Ag(111) [Fm-3m] on PbPo(100) [Fm-3m] by ML-r2SCAN+rVV10 with HSE06 band edges (remark: this method failed a lab check) => Schottky barrier Φn -0.4 eV
ML α-In2Se3 (tetrahedral In down) on a RuO2(110) electrode by ML-r2SCAN+rVV10 with HSE06 band edges (remark: this method failed a lab check) => Schottky barrier Φn 1.0 eV